Machine-learning estimates, not calculations

With estimated r²SCAN+rVV10, we obtain for Sc(0001) on Li2CO3(001) (zabuyelite structure) (remark: this method failed a lab check: a work of adhesion's change between two substrates) a work of separation of 0.59 J/m².
Calculations on tetragonal TaAs(001)/L21 Co2FeAl(100) with estimated r²SCAN+rVV10 yield a work of separation of 2.78 J/m².
Calculations on Fd-3m ZnGa2O4(100) on P21/c NdS2(010) with estimated r²SCAN+rVV10 yield a work of separation of 1.8 J/m².
Calculations on monoclinic TaSe3(001)/cubic LuPd(110) with estimated r²SCAN+rVV10 yield a work of separation of 2.05 J/m².
With estimated r²SCAN+rVV10, we obtain for Pm-3m Pd3Sn(111) on Pmmn Cu3Sn(100) a work of separation of 2.71 J/m².
Calculations on CsCl-type NdZn(111)/trigonal Ti3O(0001) with estimated r²SCAN+rVV10 yield a work of separation of 3.27 J/m².
With estimated r²SCAN+rVV10, we obtain for orthorhombic RuB2(001)/orthorhombic CaTiO3(010) (remark: this method failed a lab check: work of separation) a work of separation of 1.92 J/m².
With estimated r²SCAN+rVV10, we obtain for tetragonal PaAs2(001)/C15 YRh2(100) a work of separation of 2.69 J/m².
Calculations on P63/mmc Cd(0001) on Pnma Mg2SiO4(100) with estimated r²SCAN+rVV10 (remark: this method failed a lab check: work of separation) yield a work of separation of 0.63 J/m².
Calculations on tetragonal TiAl(001)/hexagonal Ru(0001) with estimated r²SCAN+rVV10 yield a work of separation of 5.72 J/m².
Calculations on tetragonal CoPt(101)/hexagonal NbAu2(11-20) with estimated r²SCAN+rVV10 yield a work of separation of 3.82 J/m².
Calculations on α-Al(111)/orthorhombic Cu3Ge(100) with estimated r²SCAN+rVV10 yield a work of separation of 2.28 J/m².
With estimated r²SCAN+rVV10, we obtain for rhombohedral Ni3Se2(01-12)/tetragonal FePd(101) a work of separation of 1.77 J/m².
Calculations on Cu3Au-type PaIr3(100)/cubic BaS(100) with estimated r²SCAN+rVV10 (remark: this method failed a lab check: work of separation) yield a work of separation of 1.39 J/m².
With estimated r²SCAN+rVV10, we obtain for hexagonal Cr2AlC(10-10)/L21 Co2MnGe(110) a work of separation of 2.77 J/m².
Calculations on tetragonal Sn(101)/orthorhombic CuTe(001) with estimated r²SCAN+rVV10 yield a work of separation of 0.44 J/m².
With estimated r²SCAN+rVV10, we obtain for P-6m2 WN(10-10) on I-4 ZnGa2Se4(001) (remark: this method failed a lab check: work of separation) a work of separation of 0.67 J/m².
Calculations on cubic Laves phase YNi2(100)/rhombohedral Ba3Nb2O8(0001) with estimated r²SCAN+rVV10 (remark: this method failed a lab check: work of separation) yield a work of separation of 1.36 J/m².
Calculations on cubic MgAg(110)/hexagonal LiPd(10-11) with estimated r²SCAN+rVV10 yield a work of separation of 2.11 J/m².
Calculations on hexagonal SrCuAs(10-10)/orthorhombic BaZnF4(010) with estimated r²SCAN+rVV10 yield a work of separation of 0.43 J/m².
With estimated r²SCAN+rVV10, we obtain for I4/m Ti4O5(100) on P42/ncm AuBr(001) (remark: this method failed a lab check: work of separation) a work of separation of 1.58 J/m².
Calculations on TiAl(101) on Mo5Si3(101) (W5Si3 structure) with estimated r²SCAN+rVV10 (remark: this method has passed no lab check, and failed one on pairs that react) yield a work of separation of 4.04 J/m².
Calculations on hexagonal Ti2AlC(0001)/hexagonal Mg(10-11) with estimated r²SCAN+rVV10 yield a work of separation of 2.62 J/m².
Calculations on hexagonal WN(0001)/orthorhombic VB(010) with estimated r²SCAN+rVV10 yield a work of separation of 6.85 J/m².